ML-r²SCAN+rVV10 predicts that a (110)-oriented Sm₃InS₆ surface [Pnnm] has an E_surf of 0.9 J/m2. ML-r2SCAN predicts that the (100) surface of Ni9Si16 [Fm-3m] has an E_surf of 1.8 J/m2. ML-r2SCAN predicts that the (01-15) surface of Sr2InPaO6 [R-3] has an E_surf of 1.2 J/m2. ML-r2SCAN gives a (001)-oriented EuCuTeF surface [P4/nmm] an E_surf of 0.5 J/m2. ML-r2SCAN predicts that a (100)-oriented W₃Al₂N surface [P4₁32] has an E_surf of 2.2 J/m2. ML-r2SCAN gives a (210)-oriented Ti₁₃Cr₄Pt₁₅P₆ surface [Pm3̄m] an E_surf of 2.0 J/m2. ML-r2SCAN predicts that a (101̄)-oriented MgSc₂Al₂Zn₂Sb₂Se₆ surface [P2₁/m] has an E_surf of 0.4 J/m2. ML-r²SCAN+rVV10 gives a (116)-oriented Ca₄Sb₂Se surface [I4/mmm] an E_surf of 0.7 J/m2. ML-r²SCAN+rVV10 gives a (0001)-oriented WSrS₄ surface [P6̄] an E_surf of 0.2 J/m2. ML-r²SCAN+U gives a (401̄)-oriented RbMnMo₂O₈ surface [C2/m] an E_surf of 0.3 J/m2. ML-r²SCAN+rVV10 gives a (001)-oriented Rb₃PS₄ surface [Pnma] an E_surf of 0.3 J/m2. ML-r2SCAN predicts that a (012)-oriented Nb₃MoIr₄ surface [Pmmm] has an E_surf of 2.8 J/m2. ML-r2SCAN predicts that a (101̄)-oriented FePO₄ surface [P2₁/c] has an E_surf of 0.6 J/m2. ML-r2SCAN predicts that a (101̄2)-oriented ThZnSi surface [P6̄m2] has an E_surf of 1.5 J/m2. ML-r2SCAN predicts that a (110)-oriented HgCd₃Ga₂As₂S₄ surface [P1] has an E_surf of 0.4 J/m2. ML-r²SCAN+rVV10 predicts that the (111) surface of In5GeAs3Te [P1] has an E_surf of 0.7 J/m2. ML-r2SCAN predicts that a (150)-oriented HfZr₂ surface [Cmcm] has an E_surf of 1.9 J/m2. ML-r2SCAN predicts that a (100)-oriented KGaTiO₄ surface [I4̄] has an E_surf of 0.8 J/m2. ML-r2SCAN predicts that a (120)-oriented Ta₁₂ZnCd₂S₂₄ surface [I4/m] has an E_surf of 0.4 J/m2. ML-r²SCAN+rVV10 predicts that the (11-20) surface of In [P63/mmc] has an E_surf of 0.5 J/m2. ML-r2SCAN gives a (010)-oriented SrNb₂S₆ surface [C2/m] an E_surf of 0.3 J/m2. ML-PBEsol gives the (10-11) surface of Ta3B3N [R-3m] an E_surf of 3.1 J/m2. ML-r²SCAN+rVV10 gives a (010)-oriented Ca₇Ge₄Cl₂₈ surface [P1̄] an E_surf of 0.2 J/m2. ML-r2SCAN predicts that a (010)-oriented CuTiF₆ surface [P1̄] has an E_surf of 0.3 J/m2.